Estimates for ideal, clean interfaces

* hexagonal AlN(0001)A/orthorhombic LiC(101) interface: ML-predicted r2SCAN+rVV10 work of separation W_sep 1.31 J m-2